Machine-learning estimates, not calculations

Compound & Space group & Case & Functional & Remark & Result \\
\hline
corundum (alumina) & - & Zr(Al)–Mnᵢ complex & surrogate HSE06 hybrid DFT & - & association energy for Zr(Al)• + Mnᵢ•• → (Zr(Al)-Mnᵢ)••• (positive means attraction) -0.67 eV \\
monoclinic ZrO2 & P21/c & Sn on Zr's site next to Ta on Zr's site & surrogate HSE06 hybrid DFT & - & association energy for neutral pair from neutral constituents (positive means attraction) 0.44 eV \\
silicon & - & Hᵢ–Naᵢ complex & estimated HSE06 hybrid DFT & - & association energy for Hᵢ′ + Naᵢ• → (Hᵢ-Naᵢ)× (positive means attraction) 1 eV \\
monoclinic hafnium oxide & P2₁/c & Sc(Hf)–Si(Hf) complex & surrogate HSE06 hybrid DFT & shallow levels aren't counted & (2+/+) charge transition level above the VBM 0.26 eV \\